# A fitted model's guesses for possibly hypothetical materials (not first-principles results)

Calculations on Ba3LaB24 (space group Pm) with ML-DFT (r2SCAN) yield a hydrostatic bulk modulus of 153 GPa. Calculations on Ba3AlAs3 (space group Pnma) with ML-r2SCAN+rVV10 yield a universal anisotropy index of 0.32.